Estimates, from a fitted model

# ML-estimated band gap [eV]
O7Pb2Tm2 2.8
FeAs0.1H2P0.9O5 2.8
Al0.85In0.15Sb0.59As0.41 1.5
K3La2O12P3 7.4
As2MgSn 1.1
RbAg5S2.4O0.6 (space group #174) 1.2
AgB3O5 (space group Pna21) 4.1
Bi2Cs2MgS5 (space group #62) 1.6
NdAsS4 2.4
Li0.9Zn0.1Ge1.92Ga0.08N3 (space group #36) 3.7
Sr2Ge0.95Si0.05 0.9
K2Ag3Sb3Te7 0.8
Hg0.96Zn0.04BeTe2 1.4
CuIn2LiS4 2.0
Sr3CoMo0.1Ir0.9O6 (space group R-3c) 0.80
FeAg3ClO4 1.9
TlAs0.85Fe0.15Se2 (space group P21/c) 1.2
Ba4CuGe5Se12 1.8
AlS2Zn2 2.8
Na2O6TeW 3.9
TmBr3 5.1
Al1.1Cu1.3O1.7 2.7
Lu2MnO6Zn 2.2
BiEuMo2O9 3.1